According to ML-r2SCAN meta-GGA, RbLaZnS3 in Cmcm (temperature: 300) has a mean lattice thermal conductivity with one isotope of each element at 300 K by the Boltzmann equation in r2SCAN of 1.20 W/(m K). According to ML-r2SCAN meta-GGA, monocalcium aluminate in Cmcm has a mean lattice thermal conductivity with one isotope of each element at 300 K by the Boltzmann equation in r2SCAN of 9.6 W/(m K).